compound; space group; functional; interband part of Im ε(ω) at a photon energy of 5 eV
Hf3Pt2CuAl3; P-62m, #189; ML-r²SCAN; 9.9
LiAg3O4; Cmmm, #65; ML-r²SCAN; 3.09